Output of a DFT surrogate for materials that may not exist.

When a Mg4Ca7Cu10(10-10) slab in P-3 is calculated with ML-r2SCAN, the work function is 2.90 eV.
We ran ML-r2SCAN on a SrPdSn2(130) slab in Cmcm and found that its work function is 3.66 eV.